Learned estimates of DFT results for possibly hypothetical materials (not calculations):

compound & space group & case & theory & remark & result \\
\hline
Bi$_2$O$_2$(SO$_4$) & C2/c, No. 15 & oxygen-site nitrogen & ML-HSE & further charges may be stable & (-1/0) acceptor level above the valence band 0.92 eV \\
Sr2ClBr3 & Cmce & - & ML-r2SCAN+rVV10 & - & m$_h$* 2.13 m₀ \\
Sc$_4$LuSeS$_2$ & P2/m, No. 10 & - & ML-r²SCAN & - & formation energy from the elements -1.56 eV/atom \\
SrSb$_2$Sn$_5$F$_{22}$ & Fmmm, No. 69 & - & ML-r²SCAN & - & formation energy from the elements -2.67 eV/atom \\
AcAgCaTe3 & P21/m & - & ML-r2SCAN+rVV10 & - & m$_e$* 0.43 m₀ \\
Re$_3$Ni$_{15}$Ge$_4$Ir$_2$ & P-62m, No. 189 & - & ML-r²SCAN & - & free-carrier plasma frequency 2.28 eV \\
ML Bi$_2$Te$_3$ on a Ga(010) electrode & - & - & ML-r2SCAN+rVV10 & - & work of separation without relaxation 0.71 J/m2 \\
4H-SiC/a-Mg$_{0.9}$Hf$_{0.1}$O$_{1.1}$ interface & - & - & ML-r2SCAN with hybrid band edges & a learned potential made the glass; this method failed a lab check & conduction band lineup (Mg$_{0.9}$Hf$_{0.1}$O$_{1.1}$ measured from 4H-SiC) -0.03 eV \\
CaTi$_2$O$_5$ (001) surface & Cmcm, No. 63 & from the bulk band edges & ML-HSE & - & IP 6.14 eV \\
a-Al$_2$O$_3$ with a largely disordered IrPt overlayer, with 7 interfacial O atoms per nm² & - & - & ML-r²SCAN & a learned potential made the glass & ideal work of separation with unrelaxed surfaces 1.50 J/m2 \\
ZnFe$_2$O$_4$ & Fd-3m, No. 227 & - & ML-r2SCAN+U, with HSE06's ε∞ & - & ε$_s$ 16.0 \\
YB$_{12}$ contact to GaSb(100) & - & - & ML-r²SCAN & - & interfacial energy γ 1.48 J/m2 \\
Rb$_4$Na$_4$Zn$_3$CdCl$_{16}$ & P-1, No. 2 & - & ML-DD-r2SCANH with spin-orbit coupling & - & predicted E$_{gap}$ 7.49 eV \\
GdSc$_3$O$_6$ & Pcca, No. 54 & gadolinium diffusing interstitially, ion charge: 2, path: the easiest & ML-r2SCAN on a learned potential's paths & - & E$_{mig}$ 1.71 eV \\
tetragonal Mo$_2$N(001)/orthorhombic BaPd(010) interface & - & - & ML-r2SCAN+rVV10 & this method failed a lab check & work of separation 1.38 J/m2 \\
CdS0.5Se0.5/Al0.3125Ga0.6875As0.0625Sb0.9375 on InP(001) & - & - & ML-HSE06+SOC & this method failed a lab check & conduction band lineup (Al$_{0.3125}$Ga$_{0.6875}$As$_{0.0625}$Sb$_{0.9375}$ measured from CdS$_{0.5}$Se$_{0.5}$) 1.00 eV \\
a-HfO$_2$ with a crystalline HfWC$_2$ overlayer, with 4.5 interfacial O atoms per nm² & - & - & ML-r²SCAN & a learned potential made the glass & ideal work of separation with unrelaxed surfaces 3.34 J/m2 \\
InAlAs (In content 12.5%)/Ge heterostructure grown on Si$_{0.0625}$Ge$_{0.9375}$(001) & - & - & ML-HSE06+SOC & this method failed a lab check & valence band lineup (In$_{0.125}$Al$_{0.875}$As measured from Ge) -1.05 eV \\
Ho2ScB6 & Pbam & - & ML-r²SCAN & - & free-carrier plasma frequency 3.16 eV \\
SnV$_4$Se$_8$ (111) surface & F-43m, No. 216 & - & ML-r2SCAN+D4 & - & specific surface energy 0.45 J/m2 \\
CaZnF3 & P21/c & (10-4) surface, from the bulk band edges & ML-HSE & - & IP 5.74 eV \\
Be$_2$ZnSe$_3$ & Imm2, No. 44 & - & ML-r2SCAN and r2SCAN+rVV10 & - & ε$_s$ 8.3 \\
(110) cesium hexachloroplatinate surface & No. 225 & from the bulk band edges & ML-r2SCAN+rVV10 & - & IP 7.36 eV \\
melt-quenched amorphous TiO$_2$–SiO$_2$–HfO$_2$–La$_2$O$_3$ (36.4 mol% TiO$_2$, 35.3 mol% SiO$_2$, 21.4 mol% HfO$_2$, 7 mol% La$_2$O$_3$) & - & - & ML-r2SCAN+rVV10 & a learned potential made the glass & Young's modulus of elasticity 95 GPa \\